According to an ML model of an optimally tuned hybrid with spin-orbit coupling, Sr₈Sn₄O₁₇ (strontium tin oxide) (space group Cm) has an estimated Eg of 4.93 eV.
According to an ML model of a dielectric-dependent hybrid+SOC, the KTa₀.₅Nb₀.₅O₃/La₀.₅Y₀.₅InO₃ heterojunction on LaScO₃(001) (remark: this method failed a lab check) has a conduction band lineup (second layer measured from the first layer) of 1.58 eV.
At the ML-r2SCAN+U and HSE06 level, AgGaO₂ (silver gallium oxide) (space group R3̄m) shows a clamped-ion dielectric permittivity ε(∞) of 5.02.
According to ML-r2SCAN+rVV10, BeMg₂Se₂Te (space group P3m1) (temperature: 300) has an isotopically pure average lattice thermal conductivity at 300 K (r2SCAN, BTE) of 21.4 W/m-K.
At the ML-r2SCAN with HSE06 band edges level, H at an interstitial site (Hᵢ) in CO₃Zn (space group R3̄c) (at the chemical potential limit most favorable to the defect) (remark: further charges may be stable) shows a defect formation enthalpy with the Fermi energy at midgap of 1.84 eV.
At the ML-r2SCAN+rVV10 level, glassy Al₅₉N₄₁ (at.%, mass density 2.853 g cm⁻³) (remark: a learned potential made the glass) shows a formation energy relative to the pure elements of -1.19 eV per atom.
At the ML-r2SCAN+rVV10 with HSE06 band edges level, monolayer HfS2 on Zn(10-10) (remark: this method failed a lab check) shows an electron barrier height of 0.29 eV.
According to ML-DFT (r2SCAN), ThIrPd2 (space group P4/mmm) has a formation energy of -0.78 eV per atom.
At the ML-DFT (r2SCAN) level, the Nb₇O₄₀ReRhTa₇ (1 0 0) surface (space group Cm) (from the bulk band edges) shows an ionisation energy of 7.12 eV.
At the ML-r2SCAN+rVV10 with HSE06 band edges level, S on Ca's site in CaAu2S2 (space group I41/amd) (remark: further charges may be stable) shows a (0/1+) charge transition level above the VBM of 0.26 eV.
According to ML-r2SCAN+U, MnTiBr₆ (manganese titanium bromide) (space group P1̄) has an effective mass of a hole (m*h) of 3.01 mₑ.
At the ML-r2SCAN with HSE06 band edges level, substitutional N on the O site (NO) in winstanleyite (O₈Te₃Ti) (remark: further charges may be stable) shows an acceptor ionization energy (1-/0) of 1.37 eV.